These calculated values have been blurred a little, so none is exact.

Result for the rhombohedral CdCN<sub>2</sub>(01-12)/kesterite Cu<sub>2</sub>ZnSnS<sub>4</sub>(100) heterojunction, approximate r2SCAN+rVV10 with HSE06 band edges level, valence band discontinuity ΔE<sub>v</sub> (positive if higher in CdCN<sub>2</sub>): -0.66 eV.
For reference, the approximate r2SCAN (Ansatz, relaxing) segregation energy per point defect for a Σ17(410) grain boundary in Cu with O at interstitial site 1 is -1.08 eV.
Method: approximate r²SCAN; property: change in the band offsets of In<sub>0.25</sub>Ga<sub>0.75</sub>As relative to GaAs; structure: Sc incorporated on Ga or In sites at the In<sub>0.25</sub>Ga<sub>0.75</sub>As/GaAs(001) heterojunction interface (sheet concentration of 1.56×10¹⁴ atoms/cm²); value: -0.01 eV.
Estimated binding energy E<sub>b</sub> (> 0 is attractive) for (Be<sub>B</sub>-Be<sub>B</sub>)<sup>2-</sup> from Be<sub>B</sub><sup>-</sup> + Be<sub>B</sub><sup>-</sup> for Be on B's site next to Be on B's site in BN (F-43m) (approximate PBE0): about -0.77 eV.
The short answer is that the approximate r²SCAN highest saddle-point energy for solute jumps for C migration by the vacancy mechanism in Ge (Fd-3m, diamond-cubic, on Ge's site, paired with a vacancy of Ge, charge -2) is 2.7 eV.
The table lists the approximate HSE06 partitioning energy (bulk In<sub>0.25</sub>Ga<sub>0.75</sub>N minus bulk GaN) for Al incorporated on Ga or In sites at the In<sub>0.25</sub>Ga<sub>0.75</sub>N/GaN(0001) heterojunction interface (sheet concentration of 2.85×10¹⁴ atoms/cm²) as about -0.07 eV.
Going by approximate HSE06, the relative energy (Si site in the 2nd Si atomic layer vs. main interface site) for P in place of Ge or Si at the interface of Ge on Si(001) (1.69×10¹⁴ per cm²) should be about 0.0 eV.
For the metastable transition level (5−/4−) below E<sub>c</sub> of the W-Sr pair (W<sub>Hf</sub>–Sr<sub>Hf</sub>) in ordered Hf<sub>0.5</sub>Zr<sub>0.5</sub>O<sub>2</sub> (No. 7, ordered alloy) (remark: some electrons of Sr_Hf–W_Hf(-5) may be the host's own; Sr_Hf–W_Hf(-5) may not be converged), approximate HSE06 yields about 0.68 eV.
Approximate HSE06 predicts the segregation energy from bulk Ge for the Si<sub>0.5</sub>Ge<sub>0.5</sub>/Ge(001) heterojunction with an interfacial Ge or Si atom replaced by Zn (sheet concentration of 1.55×10¹⁴ atoms/cm²) (remark: the alloy is an ordered stand-in) to be 0.03 eV.
The predicted conduction band discontinuity ΔE<sub>c</sub> (positive if higher in Si<sub>0.5</sub>Ge<sub>0.5</sub>) for Si0.1875Ge0.8125/Si0.5Ge0.5 on Si0.5Ge0.5(001), using approximate HSE06+SOC, is about 0.06 eV.
Within approximate HSE06, the E<sub>mig</sub> along [0 0 1] for Ti migration by the interstitial mechanism in Si2N2O (Cmc21, orthorhombic, charge +2, unpaired electrons: 2) comes to about 0.83 eV.
Q: What is the approximate r²SCAN ΔE<sub>seg</sub> (Si<sub>0.5</sub>Ge<sub>0.5</sub> bulk → interface) for Ga in place of Ge or Si at the interface of Si0.5Ge0.5 on Ge(001) (0.78×10¹⁴ per cm²) (remark: the alloy is an ordered stand-in)? A: about -0.1 eV.
What does approximate r²SCAN give for the ΔE<sub>seg</sub> (In<sub>0.5</sub>Ga<sub>0.5</sub>P bulk → interface) of Sc incorporated on Ga or In sites at the In<sub>0.5</sub>Ga<sub>0.5</sub>P/GaAs(001) heterojunction interface (sheet concentration of 1.56×10¹⁴ atoms/cm²)? 0.1 eV.
If approximate r²SCAN is used for interstitial O at the Ge/Si(001) interface (sheet concentration of 1.69×10¹⁴ atoms/cm²) (remark: a nearly equal site gives another shift), the resulting band alignment shift δ(E_Ge − E_Si) is about 0.0 eV.
Approximate HSE06 | Mo<sub>i</sub> migration in zinc-blende gallium phosphide (No. 216, neutral charge state) (remark: If the spin changes on the way, to 4 unpaired electrons, the barrier in r2SCAN could be as low as 1.72 eV; If the spin changes on the way, to 4 unpaired electrons, the barrier in HSE06 could be as low as 1.74 eV; If the spin changes on the way, to 2 unpaired electrons, the barrier in r2SCAN in the smaller cell could be as low as 2.10 eV) | migration energy (E<sub>m</sub>) for three-dimensional transport | about 2.32 eV
This section concerns the vacancy-Cd pair (V<sub>P</sub>–Cd<sub>In</sub>) in zinc-blende indium phosphide, whose transition level (0/2+) above E<sub>v</sub> in approximate r²SCAN is about 0.12 eV.
